ML estimates for real and hypothetical materials (not calculations)

- Fe<sub>9</sub>Sb<sub>7</sub>O<sub>31</sub> in No. 8: ML-r2SCAN+U and HSE06 electronic permittivity 4.39